Machine-learning estimates, not calculations

β-Ga2O3, Mo on Ga's site next to a vacancy of Ga
functional: ML-predicted HSE06
binding energy (positive if they attract) (Mo_Ga(+2) + v_Ga(0) → Mo_Ga–v_Ga(+2)): 1.69 eV

Al2O3 (C2/m), -1 state of Ta on Al moving with a neighbouring V_Al, θ-phase
functional: ML-HSE06
kinetic barrier to long-range diffusion: 2.82 eV

aluminum nitride, substitutional Cl impurity at the N site paired with the vanadium interstitial
functional: estimated DFT-HSE06
E_b (energy released on pairing) for E_F at the CBM: 1.15 eV

monoclinic ZrO2 (P21/c), As at a site normally held by O immediately neighbouring the Li interstitial
functional: ML-estimated HSE06
binding energy at E_F = the conduction band's bottom: 0.33 eV

HfZrO4 (Pc), complex of a Na_Hf substitution and Ta at a Hf site, an ordered alloy
functional: ML-predicted HSE06
pair binding energy at total charge +1: 0.24 eV

In0.5Ga0.5As, with In and Ga in alternate (001) planes (the real alloy is mostly random), Ag on Ga's site next to interstitial Li
functional: ML-predicted HSE06
binding energy, neutral complex from neutral partners: 1.01 eV

bixbyite In2O3 (Ia-3), As_O-N_O complex
functional: ML-estimated HSE06
remark: shallow levels aren't counted
position of the +2/0 level above the VBM: 2.17 eV

α-quartz SiO2, vacant Si site paired with a K_i interstitial
functional: estimated HSE06
remark: shallow levels aren't counted
E_C − ε(0/-1): 4.75 eV

monoclinic HfO2 (P21/c), F_i-Fe_i complex
functional: ML-estimated HSE06
binding energy (positive if they attract) (F_i(-1) + Fe_i(+1) → F_i–Fe_i(0)): 0.53 eV

wurtzite BeO, Na on Be's site next to Si on Be's site
functional: ML-estimated HSE06
charge-conserving binding energy for Na_Be(0) + Si_Be(+2) → Na_Be–Si_Be(+2): 0.31 eV

rutile SnO2, Li_Sn-Co_i complex
functional: estimated HSE06
remark: shallow levels aren't counted
depth of the +2/+1 level below the CBM: 2.64 eV

wurtzite ZnO (P63mc), substitutional Ag on the Zn site immediately neighbouring the V_O defect
functional: ML-estimated HSE06
remark: shallow levels aren't counted
+1/-1 transition level relative to the CBM (downward): 0.52 eV